Estimates, from a fitted model

# ML-estimated shear modulus μ [GPa]; ML-estimated total thermal conductivity [W/(cm K)]; ML-estimated volume modulus [GPa]; ML-estimated Debye temperature [K]
Ba4Ni3F14 | 33.0, 0.0240, 60, 330
Sn0.3Ge0.7Se | 16.7, 0.0082, 35.2, 203
Sm2CaAl2Se7 | 25.4, 0.0069, 48.3, 244
Tl0.75In0.25 (Im-3m) | 6.1, 0.407, 33.4, 84.9
Y2RhC2 | 55, 0.109, 129, 368
Ca0.97Cd0.03F2 | 42.3, 0.070, 84, 500
SrNd2Sc2Nb6O22 | 59, 0.0175, 153, 447
Sr3Bi1.06H0.776N0.194O0.05 | 24.0, 0.0082, 34.3, 211
Ba0.92Pd4Sb3.01Ge8.99 | 37.7, 0.105, 96, 270
Sn0.8Co6.32Nb0.836Mn0.044 | 72, 0.158, 183, 372
Dy2SrFe2O7 | 75, 0.0391, 164, 448
Nb2Ge0.46Ni0.46 | 99, 0.121, 200, 398
V2Te4O13 | 27.4, 0.0171, 40.4, 305
TlCoF3 (Pm-3m) | 35.7, 0.0218, 80, 309
Ti3GaC2 | 127, 0.300, 175, 700
V2Ta5 | 55, 0.244, 186, 255
diphosphorus trisulfide (P2S3) | 11.0, 0.0291, 13.7, 226
Sc3InON | 81, 0.152, 139, 482
ScB2N2 | 129, 0.402, 177, 845
Nb0.1485Ta0.0015Ti0.84Cr2.01 | 76, 0.323, 191, 504
ClSiMo | 45.6, 0.092, 67, 339
Ti0.885Cr0.028Bi0.084O0.0018 | 49.2, 0.0397, 109, 310
Sm0.98Ca0.02AlO3 | 120, 0.059, 195, 602
KC3N4 | 7.2, 0.0411, 14.2, 248